Estimates, from a fitted model

# ML-estimated melting point [K]; ML-estimated Debye characteristic temperature [K]; ML-estimated bulk modulus [GPa]; ML-estimated highest Γ-point phonon frequency [cm⁻¹]
MnSb2PbS5 is 962, 205, 34.1, 329
HgP2I2Br10 is 417, 113, 10.9, 424
LuBr3 (C2/m) is 1193, 134, 17.5, 210
BaAgF3 is 1077, 224, 57, 372
calcium oxide (CaO2) is 1671, 556, 109, 897
zinc cobalt sulfide (ZnCo2S4) is 1440, 399, 106, 392
Hf3Cu intermetallic is 1617, 227, 117, 195
ruthenium sulfide (RuS) is 1666, 413, 185, 403
CsYbSiO4 is 1861, 340, 76, 949
Sn(AsF6)2 is 360, 198, 13.0, 797
F2OS is 164, 159, 6.2, 1198
Li6P3N7 is 1392, 822, 103, 1073
Li2KSb is 1066, 271, 21.3, 337
Cs2MnGaSbTe5 is 916, 132, 17.8, 232
KLaGeSe4 is 1188, 177, 21.9, 291
hafnium bromide (HfBr4) is 685, 118, 11.7, 260
Ag3PS3 (R3c, #161) is 824, 149, 32.6, 496
In2AgTa14 is 2181, 258, 182, 220
hafnium zirconium carbide (Hf0.75Zr0.25C0.94) is 3881, 586, 234, 580
niobium nitride (NbN2) is 2021, 710, 337, 841
cesium rubidium chloride (Cs0.91Rb0.09Cl) is 884, 166, 18.0, 123
manganese indium bismuth telluride (MnInBiTe4) is 953, 160, 30.2, 168
Al2B is 1242, 628, 114, 643
PbAu2ClF7 is 557, 143, 24.8, 606